Surrogate-model predictions

tetragonal Zr₂Ni (110)/tetragonal Ir₃Si (101) interface
functional: estimated r2SCAN+rVV10
ideal work of separation (W_sep): 5.68 J m⁻²

P-31m BaSb2O6(11-20) on Fdd2 PdF4(100)
functional: estimated r2SCAN+rVV10
ideal work of separation (W_sep): 2.08 J m⁻²